Surrogate-model predictions

## 2H-molybdenum disulfide in P63/mmc, pair made of a substitutional zirconium impurity at the molybdenum site and copper in an interstitial position
ML-HSE06 hybrid DFT results
binding energy (positive if they attract) (Zr_Mo(-2) + Cu_i(+1) → Zr_Mo–Cu_i(-1)): 0.99 eV

## α-quartz GeO2 in P3121, P on Ge's site next to interstitial Cr
estimated HSE06 hybrid DFT results
remark: shallow levels aren't counted
transition level below conduction band (0/-1): 0.31 eV

## α-quartz SiO2 in P3221, Sn on Si's site next to interstitial Be
ML-predicted HSE06 hybrid DFT results
binding energy (positive if they attract) (Fermi level at the valence band's top): 0.24 eV

## GaP in F-43m, Lu migration by the interstitial mechanism, zinc-blende, charge +3
ML-r2SCAN meta-GGA results
migration barrier: 1.78 eV

## germanium, pair made of copper in an interstitial position and lithium in an interstitial position
ML-estimated HSE06 hybrid DFT results
binding energy (positive if they attract) (Cu_i(+1) + Li_i(+1) + 2 e⁻ → Cu_i–Li_i(0)): 0.08 eV

## wurtzite ZnO in P63mc, Cu on Zn's site next to interstitial vanadium (V, which isn't a vacancy)
ML-HSE06 hybrid DFT results
binding energy (positive if they attract) (Cu_Zn(0) + vanadium_i(+3) → Cu_Zn–vanadium_i(+3)): 0.46 eV

## gallium arsenide, pair made of a substitutional chlorine impurity at the arsenic site and an arsenic vacancy defect
estimated HSE06 hybrid DFT results
binding energy (positive if they attract) (Cl_As(+1) + v_As(-1) → Cl_As–v_As(0)): 0.97 eV

## hafnium silicate in I41/amd, pair made of a substitutional sulfur impurity at the oxygen site and a silicon-on-hafnium antisite defect
estimated HSE06 hybrid DFT results
remark: shallow levels aren't counted
transition level below conduction band (-1/-2): 1.65 eV

## θ-Al2O3 in C2/m, Li on Al's site next to interstitial Li
ML-HSE06 hybrid DFT results
remark: shallow levels aren't counted
transition level above valence band (+1/0): 0.59 eV

## ordered ferroelectric Hf0.5Zr0.5O2, Ta_i diffusion, q = +5
ML-predicted HSE06 hybrid DFT results
migration barrier: 2.58 eV

## baddeleyite-type hafnium oxide, pair made of cobalt in an interstitial position and lithium in an interstitial position
surrogate HSE06 hybrid DFT results
binding energy (positive if they attract) (Co_i(+2) + Li_i(+1) → Co_i–Li_i(+3)): -0.34 eV

## 4H-silicon carbide, zinc–vacancy pair moving on the silicon sublattice, q = -2
surrogate r2SCAN meta-GGA results
migration barrier: 3.54 eV

## aluminum nitride, pair made of a substitutional chlorine impurity at the nitrogen site and an aluminum vacancy defect
estimated HSE06 hybrid DFT results
binding energy (positive if they attract) (between neutral defects): 9.5 eV

## beta-gallium oxide, pair made of a substitutional calcium impurity at the gallium site and fluorine in an interstitial position
ML-predicted HSE06 hybrid DFT results
binding energy (positive if they attract) (between neutral defects): 1.14 eV

## zinc-blende Si0.5Ge0.5 in F-43m, pair made of a substitutional nitrogen impurity at the germanium site and a substitutional tin impurity at the germanium site, alloy with ordered site occupancy
ML-estimated HSE06 hybrid DFT results
binding energy (positive if they attract) (N_Ge(+1) + Sn_Ge(0) → N_Ge–Sn_Ge(+1)): 0.21 eV

## cubic BAs in F-43m, Mg on B's site next to interstitial Cl
ML-estimated HSE06 hybrid DFT results
remark: shallow levels aren't counted
transition level above valence band (0/-1): 1.44 eV

## cuprite (cuprous oxide), pair made of a substitutional fluorine impurity at the oxygen site and a substitutional titanium impurity at the copper site
ML-HSE06 hybrid DFT results
remark: shallow levels aren't counted
transition level below conduction band (+2/+1): 1.77 eV

## bixbyite yttrium oxide, pair made of a substitutional chlorine impurity at the oxygen site and a substitutional hafnium impurity at the yttrium site
ML-HSE06 hybrid DFT results
binding energy (positive if they attract) (Cl_O(-1) + Hf_Y(0) → Cl_O–Hf_Y(-1)): 0.71 eV

## diamond cubic Si in Fd-3m, Pd on Si's site next to Pt on Si's site
estimated HSE06 hybrid DFT results
binding energy (positive if they attract) (Fermi level at the conduction band's bottom): 1.02 eV

## tetragonal strontium titanate, pair made of a substitutional iron impurity at the titanium site and iron in an interstitial position
estimated HSE06 hybrid DFT results
binding energy (positive if they attract) (Fe_Ti(+1) + Fe_i(+3) + h⁺ → Fe_Ti–Fe_i(+5)): 0.07 eV

## h-boron nitride in P63/mmc, pair made of a substitutional carbon impurity at the boron site and nickel in an interstitial position
estimated HSE06 hybrid DFT results
remark: shallow levels aren't counted
transition level above valence band (+2/+1): 0.81 eV

## cubic ceria, pair made of a substitutional barium impurity at the cerium site and a substitutional beryllium impurity at the cerium site
estimated HSE06 hybrid DFT results
remark: shallow levels aren't counted
transition level above valence band (-1/-2): 1.26 eV

## InP in F-43m, Sr migration by the interstitial mechanism, zinc-blende, charge +2
ML-HSE06 hybrid DFT results
migration barrier: 1.39 eV

## gallium nitride, pair made of a substitutional arsenic impurity at the nitrogen site and a substitutional yttrium impurity at the gallium site
ML-estimated HSE06 hybrid DFT results
remark: shallow levels aren't counted
transition level below conduction band (+1/0): 2.58 eV

## iridium, scandium–vacancy pair moving on the iridium sublattice
ML-r2SCAN meta-GGA results
migration barrier: 2.53 eV

## IGZO in P2/m, pair made of a substitutional niobium impurity at the indium site and a substitutional scandium impurity at the indium site, alloy with ordered site occupancy
ML-HSE06 hybrid DFT results
binding energy (positive if they attract) (between neutral defects): 0.17 eV

## monoclinic zirconia in P21/c, pair made of a substitutional calcium impurity at the zirconium site and a substitutional tungsten impurity at the zirconium site
surrogate HSE06 hybrid DFT results
remark: shallow levels aren't counted
transition level above valence band (+3/+2): 0.21 eV

## magnesium oxide, pair made of a substitutional chlorine impurity at the oxygen site and carbon in an interstitial position
ML-predicted HSE06 hybrid DFT results
remark: shallow levels aren't counted
transition level above valence band (+1/0): 4.15 eV

## zinc selenide, pair made of a substitutional arsenic impurity at the selenium site and chlorine in an interstitial position
surrogate HSE06 hybrid DFT results
binding energy (positive if they attract) (As_Se(0) + Cl_i(+1) → As_Se–Cl_i(+1)): 0.72 eV

## A-type lanthanum oxide, pair made of a substitutional sulfur impurity at the oxygen site and the oxygen self-interstitial
estimated HSE06 hybrid DFT results
remark: shallow levels aren't counted
transition level above valence band (+6/+4): 0.86 eV

## bixbyite indium oxide, pair made of a substitutional hafnium impurity at the indium site and an oxygen vacancy defect
ML-HSE06 hybrid DFT results
binding energy (positive if they attract) (Hf_In(+1) + v_O(+1) + e⁻ → Hf_In–v_O(+1)): -0.56 eV

## cubic diamond (carbon), pair made of substitutional scandium and hydrogen in an interstitial position
ML-HSE06 hybrid DFT results
binding energy (positive if they attract) (Sc_C(0) + H_i(0) → Sc_C–H_i(0)): 3.27 eV